{"compound": "junction between Ge and ZnTe0.1875Se0.8125 grown on In0.125Ga0.875As(110)", "method": "ML-HSE06 + SOC", "remark": "this method failed a lab check", "VBM of Ge relative to ZnSe0.8125Te0.1875 [eV]": 1.3}
{"compound": "GaAs0.1875Sb0.8125/In0.75Ga0.25As on InAs(001)", "method": "ML-HSE06 + SOC", "remark": "this method failed a lab check", "VBM of GaAs0.1875Sb0.8125 relative to In0.75Ga0.25As [eV]": 0.5}
{"compound": "AlAs0.375P0.625/GaP0.875Sb0.125 on GaP(001)", "method": "ML-HSE06 + SOC", "remark": "this method failed a lab check", "VBM of AlAs0.375P0.625 relative to GaP0.875Sb0.125 [eV]": -0.8}
{"compound": "Al0.8125Ga0.1875As/Al0.875Ga0.125As0.9375P0.0625 on InP(001)", "method": "ML-HSE06 + SOC", "remark": "this method failed a lab check", "VBM of Al0.8125Ga0.1875As relative to Al0.875Ga0.125As0.9375P0.0625 [eV]": 0.0}
{"compound": "junction between GaAs and In0.1875Ga0.8125P0.8125Sb0.1875 grown on GaAs(001)", "method": "ML-HSE06 + SOC", "remark": "this method failed a lab check", "VBM of GaAs relative to In0.1875Ga0.8125P0.8125Sb0.1875 [eV]": 0.0}
{"compound": "junction between In0.25Ga0.75As0.3125P0.6875 and Al0.6875Ga0.3125As0.5P0.0625Sb0.4375 grown on GaSb(110)", "method": "ML-HSE06 + SOC", "remark": "this method failed a lab check", "VBM of In0.25Ga0.75As0.3125P0.6875 relative to Al0.6875Ga0.3125As0.5P0.0625Sb0.4375 [eV]": 0.0}
{"compound": "junction between Ga0.4375In0.5625P and In0.25Al0.1875Ga0.5625As grown on GaAs(001)", "method": "ML-HSE06 + SOC", "remark": "this method failed a lab check", "VBM of In0.5625Ga0.4375P relative to In0.25Al0.1875Ga0.5625As [eV]": -0.5}
{"compound": "junction between GaP0.875As0.125 and In0.1875Al0.0625Ga0.75As0.8125P0.1875 grown on GaAs(001)", "method": "ML-HSE06 + SOC", "remark": "this method failed a lab check", "VBM of GaAs0.125P0.875 relative to In0.1875Al0.0625Ga0.75As0.8125P0.1875 [eV]": -0.2}
{"compound": "junction between In0.5Al0.5As0.3125P0.6875 and Ga0.875Al0.125Sb grown on GaSb(001)", "method": "ML-HSE06 + SOC", "remark": "this method failed a lab check", "VBM of In0.5Al0.5As0.3125P0.6875 relative to Al0.125Ga0.875Sb [eV]": -0.8}
{"compound": "junction between GaSb and Cd0.5Hg0.5Se grown on In0.375Al0.625As(001)", "method": "ML-HSE06 + SOC", "remark": "this method failed a lab check", "VBM of GaSb relative to Hg0.5Cd0.5Se [eV]": 1.1}
{"compound": "junction between Mg0.5Hg0.5Te and CdTe grown on Cd0.375Mg0.625Te(001)", "method": "ML-HSE06 + SOC", "remark": "this method failed a lab check", "VBM of Hg0.5Mg0.5Te relative to CdTe [eV]": -0.1}
{"compound": "junction between In0.4375Al0.0625Ga0.5As0.5P0.5 and Ge0.28125Si0.71875 grown on Si0.0625Ge0.9375(001)", "method": "ML-HSE06 + SOC", "remark": "this method failed a lab check", "VBM of In0.4375Al0.0625Ga0.5As0.5P0.5 relative to Si0.71875Ge0.28125 [eV]": -0.2}